Rough figures, taken from calculations and perturbed at random

With approximate HSE06, we obtain for the Si_Hf-Zr_Hf pair in monoclinic HfO2 a transition level for +1/0 relative to the VBM of 0.53 eV.
Calculations on Si on the N sublattice paired with the P_Si substitutional defect at nearest-neighbour distance in beta-Si3N4 [P63/m] with approximate HSE06 (remark: P_Si–Si_N(0) can rearrange into a lower defect; P_Si–Si_N(-1) can rearrange into a lower defect; P_Si–Si_N can rearrange into a lower defect) yield a transition level below conduction band (0/-1) of 3.35 eV.
Calculations on a nearest-neighbor pair of a C vacancy and Be substituting for C in cubic diamond (C) with approximate HSE06 yield a +1/0 level, VBM-referenced of 0.4 eV.
Calculations on a C interstitial paired with an O_i interstitial in diamond cubic Si with approximate HSE06 yield a binding energy of the +1 complex of 1.79 eV.
With approximate HSE06, we obtain for the +2 state of mobile interstitial Hf in rhombohedral LaAlO3 (unpaired electrons: 2) (remark: In HSE06 the form with 0 unpaired electrons is 0.05 eV lower, and its own barrier is 2.66 eV) a rate-limiting migration barrier (in all three dimensions) of 1.98 eV.
With approximate HSE06, we obtain for the first-neighbour pair formed by the Sc-on-Hf substitution and substitutional Ti on the Hf site in HfZrO4 [Pc] (an ordered alloy) a binding energy (attraction positive) for Sc_Hf(-1) + Ti_Hf(-1) → Sc_Hf–Ti_Hf(-2) of -0.29 eV.
Calculations on one C atom in place of a host Ga atom in the first coordination shell of an empty N lattice site in wurtzite GaN with approximate HSE06 (remark: C_Ga–v_N can rearrange into a lower defect) yield a complex binding energy with E_F at mid-gap of 0.91 eV.
With approximate HSE06, we obtain for Ge substituting for Al next to S occupying one N site in wurtzite AlN an energy of the +2/0 transition above the valence band top of 3.74 eV.
Calculations on F on S's site next to Ta on Mo's site in bulk 2H-MoS2 with approximate HSE06 yield a complex binding energy with E_F at mid-gap of 0.87 eV.
Calculations on the Zn_Ga-V_Ga complex in ZB GaAs with approximate HSE06 (remark: Zn_Ga–v_Ga can rearrange into a lower defect) yield a thermodynamic -3/-4 level above the valence band of 1.33 eV.
Calculations on a nearest-neighbor pair of an Al vacancy and Be on the Al site in zinc-blende AlAs with approximate HSE06 (remark: Be_Al–v_Al can rearrange into a lower defect) yield a transition level above valence band (-3/-4) of 2.19 eV.
With approximate HSE06, we obtain for an empty La lattice site adjacent to N substituting for O in hexagonal La2O3 [P-3m1] (remark: the host may rearrange around N_O–v_La(0)) a ε(+1/0) above the valence band maximum of 2.84 eV.
With approximate HSE06, we obtain for a nearest-neighbor pair of a hydrogen atom at an interstitial site and germanium substituting for yttrium in bixbyite Y2O3 (remark: some electrons of Ge_Y–H_i(-4) may be the host's own; some electrons of Ge_Y(-3) may be the host's own) a pair binding energy for a Fermi level at the conduction band's bottom of -0.98 eV.
Calculations on a N_O substitution paired with Si in place of one Ge atom in rutile GeO2 [P42/mnm] with approximate HSE06 yield a binding energy (positive if they attract) (N_O(0) + Si_Ge(0) → N_O–Si_Ge(0)) of 0.08 eV.
With approximate HSE06, we obtain for Zn substituting for Ga beside Zn in place of one Ga atom in β-Ga2O3 a binding energy (positive if they attract) (Zn_Ga(-1) + Zn_Ga(0) → Zn_Ga–Zn_Ga(-1)) of 0.28 eV.
With approximate HSE06, we obtain for the N_O substitutional defect immediately neighbouring Li occupying one Mg site in rock-salt MgO a transition level above valence band (0/-1) of 1.47 eV.